Surrogate-model predictions

With surrogate HSE06, we obtain for interstitial F paired with substitutional Mg on the Sn site (F(i)–Mg(Sn)) in tetragonal rutile tin(IV) oxide a binding energy (neutral pair from neutral constituents, positive = bound) of 1.19 eV.